These calculated values have been blurred a little, so none is exact

approximate HSE06 predicts that an aluminum atom occupying a hafnium site paired with a Si_Hf substitution in o-HfO2 (space group Pca21) has a pair binding energy (Al_Hf(0) + Si_Hf(0) → Al_Hf–Si_Hf(0)) of 0.24 eV.

approximate r2SCAN predicts that the +2 state of diffusing Hf interstitials in orthorhombic Si2N2O (unpaired electrons: 2) has a hopping barrier for long-range diffusion (along [0 0 1]) of 1.21 eV.

approximate HSE06 gives Al on Mg's site next to Sc on Mg's site in MgO (space group Fm-3m) (remark: at or just beyond a band edge in HSE06) a transition level below conduction band (+1/0) of -0.27 eV.

approximate HSE06 predicts that the N_O-V_O complex in rutile GeO2 has a pair binding energy (N_O(-1) + v_O(+2) → N_O–v_O(+1)) of 1.1 eV.

approximate HSE06 predicts that the S-on-O substitution paired with interstitial Na at nearest-neighbour distance in α-quartz SiO2 (remark: S_O–Na_i(+3) may not be converged; the host may rearrange around S_O–Na_i(+3)) has a ε(+3/0) referenced to the valence band edge of 2.04 eV.

approximate r2SCAN predicts that diffusing He interstitials in charge state 0 in WSe2 (space group P63/mmc) (bulk 2H) has a migration barrier (within the (0 0 1) plane) of 0.83 eV.

approximate r2SCAN gives mobile interstitial P in charge state -1 in BeO (wurtzite) a diffusion barrier (in all three dimensions) of 1.06 eV.

approximate HSE06 gives the In_Ga-S_As pair in zinc-blende GaAs an energy gain upon In_Ga(0) + S_As(+1) → In_Ga–S_As(+1) of 0.02 eV.

approximate HSE06 predicts that Ge on Si's site next to Mg on Si's site in β-Si3N4 (remark: Ge_Si–Mg_Si(-2) is lower with its parts further apart) has a binding energy (attraction positive) for Ge_Si(0) + Mg_Si(-2) → Ge_Si–Mg_Si(-2) of -0.24 eV.

approximate HSE06 predicts that the nearest-neighbour configuration of a vacancy left by a missing N atom and substitutional Mn on the Ga site in wurtzite GaN has a binding energy with pair and constituents neutral of 3.23 eV.

approximate HSE06 gives Y on the Hf sublattice adjacent to a single Al atom replacing Hf in HfZrO4 (space group Pc) (an ordered alloy) (remark: the host may rearrange around Al_Hf–Y_Hf(0)) a ε(0/-2) − E_V of 1.13 eV.

approximate HSE06 predicts that a complex of Al on the B site and a B vacancy in h-BN (remark: v_B can rearrange into a lower defect) has an energy released by the reaction Al_B(0) + v_B(-1) → Al_B–v_B(-1) of 1.2 eV.

approximate HSE06 gives interstitial N [0] in zinc-blende GaP (unpaired electrons: 1) a hopping barrier for long-range diffusion (in all three dimensions) of 1.53 eV.

approximate HSE06 predicts that interstitial Sb with charge -1 in SnO (tetragonal) has a migration energy (within the (0 0 1) plane) of 1.1 eV.

approximate HSE06 predicts that a single Ge atom replacing In paired with the C-on-O substitution at nearest-neighbour distance in bixbyite In2O3 (remark: the host may rearrange around C_O–Ge_In(+7); C_O–Ge_In(+7) may not be converged; C_O(+6) may not be converged) has a binding energy of the +7 complex of -1.41 eV.

approximate HSE06 gives Sn on the Si site beside N replacing a Si atom in silicon a binding energy of the +1 complex of 0.46 eV.

approximate HSE06 predicts that the Hf_Al-V_O complex in rhombohedral LaAlO3 (space group R-3c) has an energy gain upon Hf_Al(+1) + v_O(0) → Hf_Al–v_O(+1) of 0.05 eV.

approximate HSE06 predicts that a complex of the Li_i defect and S occupying one O site at nearest-neighbour separation in β-Ga2O3 (remark: S_O–Li_i(+5) may not be converged) has a transition level above valence band (+5/+3) of 0.48 eV.

approximate HSE06 predicts that the Al_Sn-Nb_Sn complex in rutile SnO2 (space group P42/mnm) has a fixed-charge binding energy (q = +1) of -0.19 eV.

approximate HSE06 predicts that the nearest-neighbour configuration of the V_O defect and N occupying one O site in hafnon, HfSiO4 has a binding energy with the Fermi level at mid-gap of 0.48 eV.

approximate HSE06 gives the Si-on-Al substitution and a single Si atom replacing Al on neighbouring sites in θ-Al2O3 a binding energy with the Fermi level at the valence band's top of -0.7 eV.

approximate r2SCAN predicts that Be on interstitial sites in the +2 charge state in 4H-SiC has a rate-limiting migration barrier (within the (0 0 1) plane) of 2.05 eV.

approximate HSE06 gives the first-neighbour pair formed by N substituting for S and N on the S sublattice in tungstenite (WS2) (space group P63/mmc) (remark: N_S–N_S(-1) has its parts in two layers; N_S–N_S(-2) has its parts in two layers) a ε(-1/-2) above the valence band maximum of 0.47 eV.

approximate HSE06 predicts that a complex of the Ti monovacancy and one Nb atom in place of a host Ti atom at nearest-neighbour separation in tetragonal SrTiO3 (remark: sensitive to the host's soft mode; the perfect host can distort, which the reference lacks; the host may rearrange around Nb_Ti–v_Ti(+1); Nb_Ti–v_Ti can rearrange into a lower defect) has a thermodynamic +1/-3 level above the valence band of 1 eV.